These calculated values have been blurred a little, so none is exact

| Compound | Case | Functional | Binding energy (Fermi level at the valence band maximum, energy cost of separating the pair) [eV] |
|---|---|---|---|
| diamond cubic elemental silicon | Pd–H defect pair (Pd_Si–H_i) | approximate HSE06 | 0.7 |